A fitted model's guesses for materials that may not exist.

Compound	Space group	Functional	Interband ε2 at 5 eV
Ca6Ti6Cu14Au3	P42/nnm	ML-DFT-r2SCAN	6.51
Chevrel-phase PrMo6S8	-	ML-DFT-r2SCAN	11.8
V2Ni3Te8Se	P2/m	ML-r2SCAN+rVV10	6.64
Ta5Nb2	I4/mmm	ML-DFT-r2SCAN	18.8
Ti2Zn3Ge3	Ibam	ML-DFT-r2SCAN	13.7
Ba7SrBi14Pd12Pt2	I-4	ML-r2SCAN+rVV10	6.83
LiHf2NiC2	C2/m	ML-DFT-r2SCAN	7.50
FeRuAlAs	F-43m	ML-DFT-r2SCAN	9.4
CaYMgGa	F-43m	ML-DFT-r2SCAN	4.26
Y2Pd3Ga6	C2/m	ML-DFT-r2SCAN	7.73
Ca7Sc2Sn5As6Pd15	Pmm2	ML-DFT-r2SCAN	6.61
MgNbMn2	P4/mmm	ML-DFT-r2SCAN	8.6
ScTiPtIn	P4mm	ML-DFT-r2SCAN	11.9
Ba5Ti4Ru	P4/mmm	ML-DFT-r2SCAN	3.05
In9Ag4Ir2Pt3	Cm	ML-r2SCAN+rVV10	6.81
Ba3SrMg4Ge8Pd4	I-4m2	ML-DFT-r2SCAN	6.66
Ru5Al8	I4/mmm	ML-DFT-r2SCAN	9.6
MnRh6Al5	Immm	ML-DFT-r2SCAN	5.99
AlGa4CoAs6Pd24	I4/mmm	ML-DFT-r2SCAN	6.02
Nb4In2CZn	P-3m1	ML-DFT-r2SCAN	11.3
Y6Si2AsTe3	C2/m	ML-DFT-r2SCAN	9.7
Ca2Pd2As	Immm	ML-DFT-r2SCAN	6.36
RhSc2	P4/mmm	ML-DFT-r2SCAN	9.4
Zr2TiAs2	P4/mbm	ML-DFT-r2SCAN	10.8
Hf3RuNi3P2	P-62m	ML-DFT-r2SCAN	10.0
WCoB2	Amm2	ML-DFT-r2SCAN	12.0
La6CuZn5	P-6m2	ML-DFT-r2SCAN	6.33
LaPd3In2	P6/mmm	ML-DFT-r2SCAN	6.61
Zn6Au5In	Cmmm	ML-DFT-r2SCAN	3.17
In12AuRh3	P4/mmm	ML-DFT-r2SCAN	5.57
Fe13Ga3	Pm-3m	ML-DFT-r2SCAN	6.19
KCe3Zn3Sn2	P63/mmc	ML-DFT-r2SCAN	6.95